# Output of a DFT surrogate for known or invented materials

At the ML-r2SCAN+rVV10 level, an orthorhombic zirconium tin selenide ZrSn2Se4(120) slab [Pbam, #55] shows an ionization potential of 5.08 eV.
According to ML-r2SCAN+rVV10 with HSE06 band edges, monolayer MoSSe (Se side down) on Pb(110) (remark: this method failed a lab check) has an n-SBH of 0.55 eV.
According to ML-r2SCAN+rVV10, Nb-Na-Si-Bi-O glass (cation ratio Nb:Na:Si:Bi = 74:15:6:5) (remark: a learned potential made the glass) has a mass density ρ_m of 4.26 g/cm^3.
At the ML model of a dielectric-dependent hybrid + spin-orbit coupling level, β-Al0.75Ga1.25O3/β-Al0.25In0.25Ga1.5O3 on β-Al1.25In0.25Ga0.5O3(010) (remark: this method failed a lab check) shows a valence band discontinuity ΔE_v (positive if higher in β-Al0.75Ga1.25O3) of -0.02 eV.
According to ML-r²SCAN, amorphous Si77Al18Ca5 oxide (remark: a learned potential made the glass) has a low-frequency dielectric constant of 4.68.
At the ML-r2SCAN+rVV10 level, an orthorhombic strontium lanthanum sodium selenide SrLaNaSe3(001) slab [Pnma, #62] shows a specific surface energy of 0.63 J/m2.
At the ML-r2SCAN+U level, cubic Sr15PbCo8Ta8O48 [F-43m, #216] shows a shear modulus G of 113 GPa.
According to ML-r2SCAN+rVV10, orthorhombic K4NpPa3Zn4Te12 [Cmcm, #63] has an E_f of -1.03 eV per atom.
According to ML-r2SCAN+rVV10, a trigonal SnGeSiS6(10-10) slab [P31m, #157] has an ionization potential of 6.34 eV.
At the ML-r²SCAN level, orthorhombic Lu6FeAg5 intermetallic [Cmmm, #65] shows a free-carrier plasma frequency of 3.89 eV.
According to ML-r2SCAN+rVV10, orthorhombic Na2Lu2In2Te3Se2S2 [I222, #23] has an E_f of -1.30 eV per atom.
According to ML-r2SCAN with hybrid band edges, the 4H-SiC/Sr0.6Si0.4O1.97N0.22 interface (remark: a learned potential made the glass; this method failed a lab check) has a conduction band discontinuity (Sr0.6Si0.4O1.97N0.22 minus 4H-SiC) of 1.14 eV.
According to ML-r2SCAN+U, rhombohedral SbFe2ScO6 [R3, #146] (remark: without LO-TO splitting) has a maximum zone-center phonon frequency (no LO-TO splitting) of 655 cm-1.
At the ML-HSE level, Ge4SnSe8 [R-3m] shows an estimated energy band gap of 0.00 eV.
According to an ML model of a dielectric-dependent hybrid + spin-orbit coupling, β-AlGaO3/β-AlIn0.25Ga0.75O3 on β-Ga2O3(010) (remark: this method failed a lab check) has a conduction band discontinuity ΔE_c (positive if higher in β-AlIn0.25Ga0.75O3) of -0.47 eV.
According to ML-r²SCAN, Ca and Sr on each other's sites in triclinic Ba12Sr4CaBe3Se20 [P1, #1] (charge: 0) has a ΔE for site exchange of a nearby atom pair of -0.24 eV.
At the ML-r2SCAN+U, without spin-orbit coupling, over all directions level, La2NiO6 [P42/mnm] shows an electron effective mass of 3.0 m₀.
According to ML-r²SCAN, Ga6CuNi3Rh12Au2 [R-3m] has an incompressibility of 212 GPa.
At the ML-r²SCAN level, tetragonal manganese cobalt rhodium antimonide Mn2Co2RhSb2 [P-4m2, #115] shows an estimated energy band gap of 0.00 eV.
According to ML-HSE, Si32.1La3.65Ti0.73O48.27N15.24 glass (remark: a learned potential made the glass) has an estimated bandgap with tail states of 4.05 eV.
According to ML-r2SCAN+rVV10, orthorhombic La3BSe6 [Cmc2_1, #36] has a shear modulus G of 20.7 GPa.
At the ML-HSE level, Gd on Sr's site in Sr5Ca7BN9 [P-1] (remark: further charges may be stable; 4f levels left out) shows a trap level E_t − E_v (0/+) of 1.64 eV.
At the ML-r²SCAN level, Ta-Al-Si-O glass (cation ratio Ta:Al:Si = 39:31:30) (remark: a learned potential made the glass) shows a formation energy E_f of -2.98 eV per atom.
According to ML-HSE06 + spin-orbit coupling, the interface of AlxGa1−xAs (x = 0.4375) with InxGa1−xP (x = 0.1875), coherently strained to (110)-oriented GaAs (remark: this method failed a lab check) has a valence band discontinuity ΔE_v (positive if higher in Al0.4375Ga0.5625As) of 0.14 eV.
At the ML-HSE06 + spin-orbit coupling level, the interface of InxAl1−xP (x = 0.125) with AlxGa1−xAs (x = 0.5625), coherently strained to (001)-oriented InP (remark: this method failed a lab check) shows a valence band discontinuity ΔE_v (positive if higher in In0.125Al0.875P) of -0.44 eV.
According to ML-r2SCAN+rVV10, a trigonal LiSbTe2(10-11) slab [P-3m1, #164] has an ionization potential of 4.69 eV.
According to ML-r2SCAN and HSE06, SrCa2(AsO4)2 [P21/c] has an optical permittivity ε_opt of 2.81.
According to ML-r²SCAN, tetragonal lutetium iron antimonide Lu5Fe2Sb [I4/mcm, #140] has an estimated energy band gap of 0.00 eV.
At the ML model of a dielectric-dependent hybrid + spin-orbit coupling level, the interface of potassium niobate with lead hafnate, coherently strained to (001)-oriented LaScO3 (remark: this method failed a lab check) shows a conduction band discontinuity ΔE_c (positive if higher in PbHfO3) of 1.12 eV.
At the ML-r2SCAN+U level, triclinic SrCaNiSe2S6Cl2 [P-1, #2] shows a valence-band hole effective mass of 4.1 m₀.
According to ML-r²SCAN, cubic zinc platinum sulfide ZnPt2S4 [Fd-3m, #227] has an estimated energy band gap of 0.03 eV.
According to ML-r2SCAN+D3, amorphous Si51Se33Sb16 (remark: a learned potential made the glass) has a formation energy E_f of -0.15 eV per atom.